Rough figures, taken from calculations and perturbed at random.

For reference, the approximate HSE06 hybrid DFT metastable charge-state transition level (-3/-4) referenced to the VBM for Vac(Hf) in ferroelectric orthorhombic hafnium oxide (remark: v_Hf(-4) may not be converged; v_Hf can rearrange into a lower defect) is about 1.79 eV.
The approximate HSE06 hybrid DFT value of the migration energy barrier Em parallel to the (0 0 1) plane for Ge interstitial migration in wurtzite gallium nitride (P63mc, +2 charge state) is about 0.92 eV.
Modelling a bilayer with PtSeS on top of MoTeSe (remark: this method failed a lab check: barrier for holes) with approximate r2SCAN+rVV10 with HSE06 band edges, one finds that the valence band lineup (MoTeSe measured from PtSeS) is 0.97 eV.
The work of separation (WoS) that approximate r2SCAN+rVV10 assigns to the B-terminated MgB2(0001)/W(110) interface (remark: this method failed its lab check) is about 6.2 J m⁻².
For the Ec − EF at the interface for a K/GaSb(001) Schottky contact (remark: this method failed a lab check: a barrier's change between two contacts on one III–V crystal; this method failed a lab check: a barrier's change between two nitrides or other such compounds on Si or Ge), the approximate r2SCAN with HSE06 band edges value is about -0.03 eV.
With the approximate r2SCAN+rVV10 functional, the work of interfacial separation for the CaPtF6(12-32) (R-3)/BN(0001) (P63/mmc) interface works out to 0.37 J m⁻².
For CrSi2(10-10) (P6222) with a Pt2Ge3(100) (Pnma) overlayer (remark: this method failed a lab check: a barrier's change between two metals on one substrate), the approximate r2SCAN+rVV10 with HSE06 band edges EF − Ev at the interface is 0.55 eV.
Based on approximate r2SCAN+rVV10 with HSE06 band edges, the Ec − EF at the interface for P4/mmm CoPt(001) on R-3m NaRhO2(10-14) (remark: this method failed a lab check: a barrier's change between two metals on one substrate) is estimated at 2.14 eV.
For gallium incorporated interstitially in an amorphous Ti0.50Ge0.50 film contacting Ge (site 2 of sample 1, with 1 titanium and 5 germanium neighbors), approximate r2SCAN (VASP, unrelaxed, k points: 4) gives the ΔE_seg (bulk reference) as 1.5 eV.
For the (Ge(Si) + O(i)) complex in beta-silicon nitride, the association energy for neutral pair from neutral constituents (isolated defects minus complex) at the approximate HSE06 hybrid DFT level of theory is 0.2 eV.
